crystal; space group; system; method; remark; result
La2InGa2 (001) surface; P4/mbm; -; ML-r²SCAN; -; work function 3.31 eV
SrCd3S4; P-43m; S_i; ML-HSE06; further charges may be stable; transition level above valence band (+1/0) 0.54 eV
BaPdNi; Pnma; -; ML-r²SCAN; -; formation energy -0.18 eV per atom
Nb8O2N3; C2/m; (100) surface; ML-r²SCAN; -; work function 4.52 eV
In0.125Al0.8125Ga0.0625As0.0625P0.9375/Mg0.875Cd0.125S heterostructure on a (110) GaSb substrate; -; -; ML-HSE06 + SOC; this method failed a lab check; hole barrier from the first layer into the second 1.59 eV
ordered Ga0.5Al0.5P; R3m; P_Ga; ML-DD-RSH-CAM; further charges may be stable; transition level above valence band (0/-1) 2.24 eV
Ag2PO3F; C2/c; Ca_Ag; ML-HSE06; further charges may be stable; transition level above valence band (+1/0) 2.55 eV
LaPt2/CdSe (0001); -; -; ML-r2SCAN with HSE06 band edges; this method failed a lab check; electron barrier -0.53 eV